Surrogate-model predictions

ML-HSE06 hybrid DFT run on HfO2 [Pca21], As on O's site next to a vacancy of Hf finished: binding energy (positive if they attract) (As_O(+5) + v_Hf(0) → As_O–v_Hf(+5)) = 6.75 eV
estimated HSE06 hybrid DFT run on wurtzite BeO [P63mc], interstitial Cu next to interstitial Cu finished: binding energy (positive if they attract) (Fermi level at the conduction band's bottom) = 0.14 eV
surrogate HSE06 hybrid DFT run on bixbyite scandium oxide, P_Sc–C_i complex finished: binding energy (positive if they attract) (P_Sc(+2) + C_i(+2) → P_Sc–C_i(+4)) = 1.01 eV
ML-predicted HSE06 hybrid DFT run on monoclinic zirconia [P2_1/c], P_Zr–v_O complex finished: binding energy (positive if they attract) (P_Zr(-3) + v_O(0) → P_Zr–v_O(-3)) = 1.44 eV
ML-estimated HSE06 hybrid DFT run on beta-silicon nitride [P6_3/m], C_N–Zr_Si complex finished: binding energy (positive if they attract) (C_N(-1) + Zr_Si(0) → C_N–Zr_Si(-1)) = -0.25 eV
surrogate HSE06 hybrid DFT run on carbon (C) [Fd-3m], O_C–Y_C complex finished: binding energy (positive if they attract) (between neutral defects) = 5.51 eV
ML-HSE06 hybrid DFT run on InGaZnO4 [P2/m], vacancy of Ga next to interstitial Cr, an ordered alloy finished: binding energy (positive if they attract) (between neutral defects) = 6.33 eV
ML-HSE06 hybrid DFT run on magnesium oxide (MgO) [Fm-3m], F_O–Fe_Mg complex finished: binding energy (positive if they attract) (F_O(+1) + Fe_Mg(0) → F_O–Fe_Mg(+1)) = 0.16 eV
ML-predicted HSE06 hybrid DFT run on zinc-blende GaAs [F-43m], Sr on Ga's site next to Ti on Ga's site finished: binding energy (positive if they attract) (Sr_Ga(-1) + Ti_Ga(0) → Sr_Ga–Ti_Ga(-1)) = 0.11 eV
ML-estimated HSE06 hybrid DFT run on α-quartz SiO2 [P3221], vacancy of O next to interstitial Fe finished: binding energy (positive if they attract) (v_O(0) + Fe_i(+1) → v_O–Fe_i(+1)) = 0.78 eV
surrogate HSE06 hybrid DFT run on rutile titanium dioxide [P4_2/mnm], Si_Ti–Zn_Ti complex finished: binding energy (positive if they attract) (Si_Ti(+1) + Zn_Ti(0) → Si_Ti–Zn_Ti(+1)) = 0.46 eV
ML-estimated HSE06 hybrid DFT run on cubic indium oxide, Be_In–N_O complex finished: binding energy (positive if they attract) (Be_In(-1) + N_O(0) → Be_In–N_O(-1)) = 0.27 eV
estimated HSE06 hybrid DFT run on Si2N2O [Cmc21], Ag on Si's site next to P on O's site finished: binding energy (positive if they attract) (Ag_Si(-3) + P_O(-1) → Ag_Si–P_O(-4)) = -1.15 eV
ML-HSE06 hybrid DFT run on zincblende Si0.5Ge0.5, B_Ge–O_Ge complex, atomically ordered alloy finished: binding energy (positive if they attract) (Fermi level at the conduction band's bottom) = 0.05 eV
surrogate HSE06 hybrid DFT run on 4H-silicon carbide [P6_3mc], Cr_C–F_C complex finished: binding energy (positive if they attract) (Cr_C(+1) + F_C(+1) → Cr_C–F_C(+2)) = 0.93 eV
ML-estimated HSE06 hybrid DFT run on diamond cubic Si [Fd-3m], Pd on Si's site next to interstitial N finished: binding energy (positive if they attract) (Fermi level at the conduction band's bottom) = 1.22 eV
ML-estimated HSE06 hybrid DFT run on zincblende cadmium telluride [F-43m], Na_Cd–Cr_i complex finished: binding energy (positive if they attract) (between neutral defects) = 1.5 eV
ML-estimated HSE06 hybrid DFT run on germanium-I, Zn_Ge–Ni_i complex finished: binding energy (positive if they attract) (between neutral defects) = 0.74 eV
ML-estimated HSE06 hybrid DFT run on hexagonal gallium nitride, v_Ga–Mn_i complex finished: binding energy (positive if they attract) (Fermi level at mid-gap) = 5.13 eV
ML-predicted HSE06 hybrid DFT run on 2H-molybdenum disulfide [P6_3/mmc], F_S–Re_Mo complex finished: binding energy (positive if they attract) (F_S(0) + Re_Mo(0) → F_S–Re_Mo(0)) = 0.39 eV
ML-predicted HSE06 hybrid DFT run on α-alumina [R-3c], B_Al–I_O complex finished: binding energy (positive if they attract) (between neutral defects) = 2.57 eV
ML-predicted HSE06 hybrid DFT run on zircon (ZrSiO4), Na_Si–v_Si complex finished: binding energy (positive if they attract) (Fermi level at the valence band's top) = 2.26 eV
surrogate HSE06 hybrid DFT run on zincblende indium phosphide [F-43m], As_In–Sn_In complex finished: binding energy (positive if they attract) (As_In(0) + Sn_In(+1) → As_In–Sn_In(+1)) = 0.14 eV
ML-HSE06 hybrid DFT run on rhombohedral perovskite lanthanum aluminate, Ga_Al–N_i complex finished: binding energy (positive if they attract) (between neutral defects) = 0.04 eV
ML-HSE06 hybrid DFT run on hexagonal lanthanum oxide [P-3m1], As_O–Mo_La complex finished: binding energy (positive if they attract) (As_O(-1) + Mo_La(0) → As_O–Mo_La(-1)) = 1.36 eV
ML-predicted HSE06 hybrid DFT run on monoclinic gallium oxide, Hf_Ga–Mn_Ga complex finished: binding energy (positive if they attract) (Hf_Ga(+1) + Mn_Ga(-1) → Hf_Ga–Mn_Ga(0)) = 0.51 eV
estimated HSE06 hybrid DFT run on h-boron nitride, Be_B–Ca_B complex finished: binding energy (positive if they attract) (Fermi level at the valence band's top) = 1.7 eV
ML-estimated HSE06 hybrid DFT run on CuAu-I ordered In0.5Ga0.5As, B_In–Ge_Ga complex, atomically ordered alloy finished: binding energy (positive if they attract) (Fermi level at the valence band's top) = -0.04 eV
estimated HSE06 hybrid DFT run on HfZrO4 [Pc], As on O's site next to Sr on Hf's site, an ordered alloy finished: binding energy (positive if they attract) (Fermi level at mid-gap) = 0.25 eV
surrogate HSE06 hybrid DFT run on wurtzite zinc oxide [P6_3mc], v_Zn–F_i complex finished: binding energy (positive if they attract) (v_Zn(+1) + F_i(0) → v_Zn–F_i(+1)) = 2.07 eV
estimated HSE06 hybrid DFT run on 2H-tungsten disulfide [P6_3/mmc], Be_W–La_W complex finished: binding energy (positive if they attract) (Be_W(0) + La_W(+1) → Be_W–La_W(+1)) = 2.04 eV
estimated HSE06 hybrid DFT run on wurtzite AlN [P63mc], O on N's site next to Zr on Al's site finished: binding energy (positive if they attract) (O_N(-1) + Zr_Al(0) → O_N–Zr_Al(-1)) = 1.57 eV